Estimates for ideal, clean interfaces

crystal & theory & remark & result \\
\hline
cubic YMg(100)/tetragonal WSi$_2$(110) & estimated r2SCAN+rVV10 & - & interface separation energy 3.09 J/m² \\
cubic Na$_2$Se(111)/tetragonal TlInSe$_2$(100) & estimated r2SCAN+rVV10 & - & interface separation energy 0.23 J/m² \\
orthorhombic perovskite NaMgF$_3$(101)/hexagonal GaN(11-20) & estimated r2SCAN+rVV10 & - & interface separation energy 1.52 J/m² \\
hexagonal HfB$_2$(0001)/hexagonal La(0001) & estimated r2SCAN+rVV10 & - & interface separation energy 3.98 J/m² \\
cubic FeRh(100)/rhombohedral RbErS$_2$(10-14) & estimated r2SCAN+rVV10 & this method failed a lab check: work of separation & interface separation energy 1.51 J/m² \\
tetragonal CoSn$_2$(110)/tetragonal MgF$_2$(101) & estimated r2SCAN+rVV10 & this method failed a lab check: work of separation & interface separation energy 0.42 J/m² \\
Im-3m Na(100) on Fm-3m PbS(111) & estimated r2SCAN+rVV10 & this method failed a lab check: work of separation & interface separation energy 0.9 J/m² \\
R-3m Pt3Te4(0001) on Cmcm Ta3N5(001) & estimated r2SCAN+rVV10 & this method failed a lab check: work of separation & interface separation energy 0.72 J/m² \\
tetragonal Pd$_4$S(110)/fcc Au(100) & estimated r2SCAN+rVV10 & - & interface separation energy 3.01 J/m² \\
fcc Cu(110)/anti-ThCr2Si2-type Gd$_2$BiO$_2$(101) & estimated r2SCAN+rVV10 & - & interface separation energy 1.59 J/m² \\
Y(0001) on TiB(210) (FeB structure) & estimated r2SCAN+rVV10 & this method has passed no lab check, and failed one on pairs that react & work of interfacial separation per unit area 3.1 J/m² \\
C49 ZrSi$_2$(010)/rhombohedral RbSmO$_2$(0001) & estimated r2SCAN+rVV10 & this method failed a lab check: work of separation & interface separation energy 0.44 J/m² \\